| formula | method | dens. [g cm⁻³] |
|---|---|---|
| a-GeAsSe (atomic ratio Ge:As:Se = 27:16:57) | an ML model of a learned potential | 4.21 |